Calculated results with some random noise added

compound, space group, case, theory, remark, result
ZrO2, -, "F on the O site paired with a O vacancy, q = +3, monoclinic", approximate r2SCAN, "The guest and the vacancy have formal charges of one sign, so they may repel, and be kept together only by the definition", rate-limiting migration barrier (within the (1 0 0) plane) 1.49 eV
alpha-Al2O3, -, 1NN complex of C occupying one O site with a single Ca atom replacing Al, approximate HSE06, the host may rearrange around C_O–Ca_Al(+2); the host may rearrange around C_O–Ca_Al(+3), thermodynamic charge transition level (+3/+2) from the valence band 1.78 eV
zinc-blende GaAs, -, Te_As substitutional defect immediately neighbouring Cu at a site normally held by Ga, approximate HSE06, -, binding energy (positive if they attract) (Cu_Ga(-2) + Te_As(+1) → Cu_Ga–Te_As(-1)) 0.72 eV
monoclinic Ga2O3, -, Hf occupying one Ga site adjacent to Be at a site normally held by Ga, approximate HSE06, -, binding energy in the neutral charge state 3.41 eV
"Hf0.5Zr0.5O2 in hafnia's polar orthorhombic form, with Hf and Zr in alternate (001) planes", -, W occupying one Hf site next to an interstitial H atom, approximate HSE06, some electrons of W_Hf–H_i(-3) may be the host's own, energy gain upon W_Hf(-2) + H_i(-1) → W_Hf–H_i(-3) 0.52 eV
wurtzite GaN, -, Li_i interstitial beside phosphorus at a nitrogen site, approximate HSE06, -, complex binding energy for total charge +1 0.48 eV
4H-SiC, P63mc, oxygen interstitial beside an aluminum atom occupying a silicon site, approximate HSE06, -, binding energy of the pair in charge state 0 0.78 eV
HfO2, Pca21, O vacancy and La occupying one Hf site on neighbouring sites, approximate HSE06, -, binding energy of the pair in charge state 0 1.5 eV
rhombohedral LaAlO3, -, V_La defect directly beside F occupying one O site, approximate HSE06, -, neutral binding energy 5.25 eV
bulk hexagonal BN, -, "interstitial C, q = -2", approximate HSE06, -, migration enthalpy (within the (0 0 1) plane) 1.17 eV
hafnon (HfSiO4), -, V_Hf vacancy paired with a missing oxygen atom, approximate HSE06, v_Hf–v_O(-4) may not be converged, transition level below conduction band (-3/-4) 2.93 eV
tetragonal SnO, -, nearest-neighbour pair of Y on the Sn sublattice and one H atom in an interstitial position, approximate HSE06, -, E_B (neutral) 1.66 eV
ZnTe, F-43m, Zn vacancy beside N at a Te site, approximate HSE06, N_Te–v_Zn can rearrange into a lower defect, pair binding energy (N_Te(-1) + v_Zn(0) + h⁺ → N_Te–v_Zn(0)) 0.26 eV
low quartz (SiO2), -, substitutional S on the O sublattice next to a Zr_Si substitution, approximate HSE06, some electrons of S_O–Zr_Si(-2) may be the host's own, transition level above valence band (-1/-2) 7.49 eV
C, -, "interstitial Au atom carrying total charge -1, diamond-cubic", approximate HSE06, -, kinetic barrier to long-range diffusion (in all three dimensions) 7.42 eV
bulk 2H-MoS2, -, O on S's site next to W on Mo's site, approximate HSE06, -, binding energy (positive if they attract) (between neutral defects) 0.57 eV
wurtzite AlN, P63mc, substitutional O on the N sublattice next to a N atom at an interstitial site, approximate HSE06, the host may rearrange around O_N–N_i(+1), location of ε(+1/0) above the valence band edge 1.31 eV
bixbyite In2O3, -, C_O-Ge_In pair, approximate HSE06, the host may rearrange around C_O–Ge_In(+7); C_O–Ge_In(+7) may not be converged; C_O(+6) may not be converged, binding energy (Fermi level at the host's own trapped hole's level) -1.2 eV
zinc-blende CdTe, -, Ga_Cd substitution paired with a tellurium vacancy, approximate HSE06, -, complex binding energy for total charge -1 0.87 eV
diamond cubic Si, -, nearest-neighbor pair of a H_i interstitial and substitutional C on the Si sublattice, approximate HSE06, -, neutral-state association energy 1.48 eV
zinc-blende GaSb, F-43m, Zn on Ga's site next to a vacancy of Sb, approximate HSE06, v_Sb can rearrange into a lower defect, binding energy for all-neutral constituents 1.15 eV
CaF2, Fm-3m, "+1 state of the N interstitial, fluorite-type, unpaired electrons: 2", approximate HSE06, -, migration enthalpy (in all three dimensions) 1.32 eV
hexagonal La2O3, -, N on O's site next to N on O's site, approximate HSE06, a level of N_O–N_O may be missing, +3/+2 charge-state transition energy above the VBM 2.19 eV
beta-Si3N4, P63/m, Ge in place of one Si atom next to a P_Si substitution, approximate HSE06, Ge_Si–P_Si(-3) has rearranged away from the named sites; some electrons of Ge_Si–P_Si(-3) may be the host's own, -1/-3 level relative to the VBM 4.32 eV